Machine-learning estimates for known or invented materials (not calculations).

| Crystal | Space group | Method | Result |
|---|---|---|---|
| O6 Po1 Pt1 Sr1 | P312, #149 | ML-r2SCAN and HSE06 | effective d_33 along the optimum direction 2.6 pC/N |
| Co4 Y5 Zn1 | P4/mmm, #123 | ML-r2SCAN | interband ε_2 at 1.5 eV 16.8 |